Formula  Symmetry  Functional  RPBE ΔE_ads(*H) [eV]
(100)-oriented CoCu surface  No. 221  ML-RPBE  -0.24